This document contains no calculations or measurements, only machine-learned estimates of what each named method would give. Some random noise has been added.

Applied to the Ca(001)/aluminium diboride-type ScB2(10-11) boundary decorated with 9.6 F atoms per square nanometre (remark: this method has passed no lab check, and failed one on pairs that react), ML-estimated r2SCAN+rVV10 gives the film-substrate work of separation (including relaxation, with the impurity remaining on the surface where it is more stable) as about 1.4 J/m².
In ML-estimated r2SCAN, the bulk-to-interface segregation energy associated with an interstitial W atom at the buried interface of WSi2-covered Si(001) (remark: an idealized interface) is -2.9 eV.
ML-estimated r2SCAN+rVV10 predicts the work of separation (relaxed separated slabs minus the joined interface, per unit area, with the impurity on its preferred side) for an overlayer of Ni(111) on BaF2(111) (fluorite structure) with F impurities at 4.6e14 cm⁻² at the buried interface (remark: this method failed a lab check: a work of adhesion's change between two substrates) to be 0.82 J/m2.
The entry for the Ru(0001)/NbC(001) (rock salt structure) stack with O at 9.3 atoms per nm² between the layers (remark: this method has passed no lab check, and failed one on pairs that react) records the ML-estimated r2SCAN+rVV10 relaxed separation work (lower of the values for leaving the impurity on the film or on the substrate) as 1.66 J/m².
Question: For P at a site normally held by Si at the plane of contact between Au (fcc) and Si(110) (remark: an idealized interface), what is the interface segregation energy in ML-estimated r2SCAN? Answer: -1.2 eV.
For the interfacial work of separation of the Mo(110)/Mo2C(101) (ζ-Fe2N structure) boundary decorated with S at a coverage of 0.33 ML (remark: this method has passed no lab check, and failed one on pairs that react), ML-estimated r2SCAN+rVV10 yields 2.22 J/m2.
The defect binding energy (pair and separate parts all uncharged, positive means bound) that ML-estimated HSE06 assigns to substitutional As on the Si site paired with an interstitial Fe atom at nearest-neighbour distance in SiGe is 0.1 eV.
If you need the pairing energy (isolated neutral defects minus neutral pair, positive if bound) for the Co interstitial immediately neighbouring a single Ni interstitial in 4H-SiC, ML-estimated HSE06 gives about 1.35 eV.
What does ML-estimated HSE06 give for the interstitial-to-cluster binding energy of silicon containing one Nb atom in an interstitial position attached to the dopant-decorated vacancy BV (remark: all defects neutral)? 3.6 eV.
The ML-estimated HSE06 data give the pair binding energy for monolayer MoS2 with an extra Ru atom on the monolayer sitting right next to Se occupying one S site (remark: all defects neutral) as 0.6 eV.
Note on a vacancy left by a missing Be atom immediately neighbouring the Sc_Be substitutional defect in BeO: pair dissociation energy (energy needed to split the neutral pair into isolated neutral defects) with ML-estimated HSE06 is about 6.5 eV.
The ML-estimated r2SCAN result for the interfacial dopant segregation energy of a single Ga atom replacing Ge located at the Ge(110)/HfGe (FeB type) boundary (remark: an idealized interface) is -0.90 eV.
